# Learned estimates of DFT results for possibly hypothetical materials (not simulated directly)

compound  space group  case  theory  remark  result
1L-arsenene/TaN(100) interface  -  -  ML-r2SCAN+rVV10  -  energy per unit area to separate the interface into unrelaxed slabs 2.3 J/m²
Ti2TcCo  Fm-3m  (320) surface  ML-r²SCAN  -  work function φ 3.8 eV
Mg3B18C2  R-3m  (01-15) surface  ML-r²SCAN  -  surface energy σ 2.7 J/m²
Th4YLa3C4N4  R-3m  -  ML-r²SCAN  -  ΔHf -1.0 eV per atom
film of orthorhombic NiSi(111) on NaCl-type InTe(100)  -  -  ML-r2SCAN+rVV10  this method failed a lab check  separation work 1.6 J/m²
ZrLi2Cl6  P-31m  -  ML-r2SCAN+rVV10, without spin-orbit coupling, over all directions  -  electron band mass 5 m₀
Sn2Co2YLaC  Cm  -  ML-GGA-PBEsol  -  room-temperature resistivity 60 μΩ·cm
VInO3  Pnma  -  ML-PBEsol+U  -  total (electronic + ionic) dielectric constant 29
amorphous Al2O3 covered by Cd3Tl, with 4.5 interfacial O atoms per nm²  -  -  ML-r²SCAN  a learned potential made the glass  work per unit area to separate the interface without relaxation 2.4 J/m²
glassy Ti43S30Si27  -  -  ML-r²SCAN  a learned potential made the glass  ε(0) 19
Hf3Si2/AlGaN2(10-10)  -  -  ML-r²SCAN  -  specific interfacial energy 0.5 J/m²
CsEuMgTe3  Cmcm  -  ML-r2SCAN+rVV10  -  bulk elastic modulus 20 GPa
In3ZnNb12  Pmmm  (1 0 2) surface plane  ML-r²SCAN  -  surface energy σ 2.1 J/m²
WSbO5  Cc  (1 1 0) surface plane, from the bulk band edges  ML-r²SCAN  -  IP 6.9 eV
Ni4Ru5Ga  Pmmm  -  ML-r²SCAN  -  ΔHf 0.0 eV per atom
FeCaSrTe4  Pbam  -  ML-r²SCAN  -  ΔHf -1.1 eV per atom